Surrogate-model predictions

With ML-r²SCAN+rVV10, we obtain for P4/n SrBr2(100) on R-3m Ba2NF(0001) an ideal work of separation (W_sep) of 0.8 J/m^2. Calculations on Zr3AlN(001)/Cs2PtC2(10-10) with ML-r²SCAN+rVV10 (remark: this method failed a lab check: work of separation) yield an ideal work of separation (W_sep) of 1.2 J/m^2. With ML-r²SCAN+rVV10, we obtain for PdAs2(110)/AgGaS2(101) (remark: this method failed a lab check: work of separation) an ideal work of separation (W_sep) of 0.9 J/m^2. Calculations on CoSn2(101)/SrS(100) with ML-r²SCAN+rVV10 (remark: this method failed a lab check: work of separation) yield an ideal work of separation (W_sep) of 0.5 J/m^2. Calculations on Ru(10-10)/LaAsTe(001) with ML-r²SCAN+rVV10 (remark: this method failed a lab check: work of separation) yield an ideal work of separation (W_sep) of 2.3 J/m^2. Calculations on Fd-3m Bi2Ru2O7(100) on Pm-3m TmAu(110) with ML-r²SCAN+rVV10 yield an ideal work of separation (W_sep) of 3.6 J/m^2. With ML-r²SCAN+rVV10, we obtain for P63/mmc Tb(10-11) on Pm-3n W(110) an ideal work of separation (W_sep) of 4 J/m^2. Calculations on ferroelectric orthorhombic ZrO2(100)/4H SiC(11-20) with ML-r²SCAN+rVV10 yield an ideal work of separation (W_sep) of 3.6 J/m^2. With ML-r²SCAN+rVV10, we obtain for InP(100)/Ba2SnO4(001) an ideal work of separation (W_sep) of 0.9 J/m^2. Calculations on ScGe(111)/HoTe(100) with ML-r²SCAN+rVV10 yield an ideal work of separation (W_sep) of 1.3 J/m^2. Calculations on Cu(110)/MoGe2(001) with ML-r²SCAN+rVV10 yield an ideal work of separation (W_sep) of 3 J/m^2. With ML-r²SCAN+rVV10, we obtain for Pm-3m YZn(100) on R-3m TlSbTe2(11-20) (remark: this method failed a lab check: work of separation) an ideal work of separation (W_sep) of 2.3 J/m^2. With ML-r²SCAN+rVV10, we obtain for TaB(010)/Rb2S(110) (remark: this method failed a lab check: work of separation) an ideal work of separation (W_sep) of 1 J/m^2. Calculations on P63mc PbI2(0001) on R3m BaTiO3(11-20) with ML-r²SCAN+rVV10 yield an ideal work of separation (W_sep) of 0.3 J/m^2. With ML-r²SCAN+rVV10, we obtain for NbRu(101)/Ir(100) an ideal work of separation (W_sep) of 6 J/m^2. Calculations on P63mc GaN(11-20) on Fm-3m ThO2(110) with ML-r²SCAN+rVV10 yield an ideal work of separation (W_sep) of 1.3 J/m^2. Calculations on MgSb2O6(101)/Ag4SiO4(110) with ML-r²SCAN+rVV10 yield an ideal work of separation (W_sep) of 1.4 J/m^2. Calculations on SrN2O6(100)/Cu3TaS4(100) with ML-r²SCAN+rVV10 yield an ideal work of separation (W_sep) of 0.4 J/m^2. Calculations on TiN(001)/RuB2(210) with ML-r²SCAN+rVV10 (remark: this method has passed no lab check, and failed one on pairs that react) yield a separation work of 1.9 J/m^2. With ML-r²SCAN+rVV10, we obtain for HfTe3(001)/LaPd3(100) an ideal work of separation (W_sep) of 1.6 J/m^2. Calculations on Al(001) on TiSi(001) (FeB structure) with ML-r²SCAN+rVV10 (remark: this method has passed no lab check, and failed one on pairs that react) yield a separation work of 2.2 J/m^2. With ML-r²SCAN+rVV10, we obtain for P63/mmc Tm(0001) on Pm-3n Nb3Te(110) an ideal work of separation (W_sep) of 3.3 J/m^2. With ML-r²SCAN+rVV10, we obtain for P-6m2 WN(10-12) on Fd-3m LaMg2(100) an ideal work of separation (W_sep) of 3.2 J/m^2. Calculations on Ca(001)/Mg-terminated MgB2(0001) with ML-r²SCAN+rVV10 (remark: this method has passed no lab check, and failed one on pairs that react) yield a separation work of 1.2 J/m^2. With ML-r²SCAN+rVV10, we obtain for Au(111)/ZrH2(101) an ideal work of separation (W_sep) of 2.3 J/m^2. Calculations on Ra(110)/ZrMo2(100) with ML-r²SCAN+rVV10 yield an ideal work of separation (W_sep) of 1.8 J/m^2. With ML-r²SCAN+rVV10, we obtain for LaS(100)/Ag2SiS3(001) (remark: this method failed a lab check: work of separation) an ideal work of separation (W_sep) of 0.8 J/m^2. Calculations on ZrTe3(001)/MnPt(001) with ML-r²SCAN+rVV10 yield an ideal work of separation (W_sep) of 1.9 J/m^2. Calculations on Cmc21 HfGeTe4(010) on P21/c LaTaO4(001) with ML-r²SCAN+rVV10 yield an ideal work of separation (W_sep) of 0.3 J/m^2. With ML-r²SCAN+rVV10, we obtain for TiIr3(100)/Ga2AsP(100) [zincblende (110)] (remark: this method failed a lab check: work of separation) an ideal work of separation (W_sep) of 3.3 J/m^2. With ML-r²SCAN+rVV10, we obtain for Pmmn Cu3Al(001) on P63/mmc Nb2AlC(0001) an ideal work of separation (W_sep) of 4.2 J/m^2. Calculations on I4/mmm HfH2(101) on 4H SiC(11-20) with ML-r²SCAN+rVV10 (remark: this method failed a lab check: work of separation) yield an ideal work of separation (W_sep) of 2.5 J/m^2.